At the ML-HSE06 hybrid DFT level, TmOBr in P4/nmm (remark: 4f levels left out) shows an estimated energy gap of 5.68 eV.
According to ML-HSE06 hybrid DFT, barium pyroselenite (BaSe₂O₅) in P2₁/c has a high-frequency dielectric constant of 3.16.